These calculated values have been blurred a little, so none is exact

{"formula": "HfO2", "sg": "Pca21", "case": "nearest-neighbour configuration of F on the O sublattice and the O monovacancy", "xc": "approximate HSE06", "equilibrium binding energy at the conduction band's bottom [eV]": 1.04}
{"formula": "wurtzite GaN", "case": "Mg occupying one Ga site and a single F interstitial on neighbouring sites", "xc": "approximate HSE06", "remark": "Mg_Ga–F_i can rearrange into a lower defect; F_i can rearrange into a lower defect", "pair binding energy at total charge -2 [eV]": -0.02}
{"formula": "silicon", "case": "nitrogen replacing a silicon atom paired with a nitrogen atom occupying a silicon site", "xc": "approximate HSE06", "binding energy (positive if they attract) (between neutral defects) [eV]": 2.49}
{"formula": "β-Ga2O3", "case": "Al replacing a Ga atom paired with a Li interstitial", "xc": "approximate HSE06", "binding energy of the neutral pair [eV]": 0.01}
{"formula": "monoclinic ZrO2", "sg": "P21/c", "case": "complex of Cl at a site normally held by O and Nb at a site normally held by Zr at nearest-neighbour separation", "xc": "approximate HSE06", "binding energy (positive if they attract) (Cl_O(0) + Nb_Zr(-1) → Cl_O–Nb_Zr(-1)) [eV]": 0.76}
{"formula": "4H-SiC", "sg": "P63mc", "case": "S on C's site next to interstitial N", "xc": "approximate HSE06", "remark": "N_i can rearrange into a lower defect", "equilibrium binding energy at mid-gap [eV]": 0.49}
{"formula": "HfZrO4", "sg": "Pc", "case": "nearest-neighbor pair of substitutional tantalum on the hafnium sublattice and a Sr_Hf substitution, an ordered alloy", "xc": "approximate HSE06", "remark": "Sr_Hf–Ta_Hf(-6) can rearrange into a lower defect; some electrons of Sr_Hf–Ta_Hf(-6) may be the host's own; Sr_Hf–Ta_Hf(-6) may not be converged; some electrons of Ta_Hf(-4) may be the host's own", "binding energy (positive if they attract) (Sr_Hf(-2) + Ta_Hf(-4) → Sr_Hf–Ta_Hf(-6)) [eV]": -0.12}
{"formula": "cubic GaAs", "case": "Mg_Ga-S_As complex", "xc": "approximate HSE06", "binding energy associated with Mg_Ga(-1) + S_As(+1) → Mg_Ga–S_As(0) [eV]": 0.76}
{"formula": "hexagonal La2O3", "case": "substitutional N on the O sublattice next to a vacancy on the O site", "xc": "approximate HSE06", "remark": "a level of N_O–v_O may be missing", "energy released by the reaction N_O(-1) + v_O(-2) → N_O–v_O(-3) [eV]": 0.45}
{"formula": "α-Al2O3", "sg": "R-3c", "case": "one C atom in place of a host Al atom and a single Y atom replacing Al side by side", "xc": "approximate HSE06", "binding energy of the pair in charge state 0 [eV]": 0.79}